MnNSi [Pnma] by ML-DFT (r2SCAN) (remark: without LO-TO splitting) → highest optical phonon frequency at Γ 756 cm⁻¹
V6Mo5Ge [Immm] by ML-DFT (r2SCAN) → incompressibility 227 GPa